Estimates, from a fitted model

# ML-estimated band gap [eV]; ML-estimated thermal conductivity [W/(cm K)]; ML-estimated atomic volume [Å³ per atom]
Rh3ScO6: 1.9 0.095 10.72
Sn0.01SPb0.99: 0.38 0.0204 26.1
Ag2SrGeAs2S7: 2.1 0.00462 22.6
Tl2Se0.92S0.08: 0.63 0.00422 30.7
CaMoSO6: 3.9 0.0200 13.75
Yb6P3Ir7O30: 1.4 0.0456 11.68
Cu1.7Ag0.3ZnSnS4 (space group I-4): 1.5 0.0258 20.4
Zr0.8Hf0.2Se2: 1.0 0.0381 25.0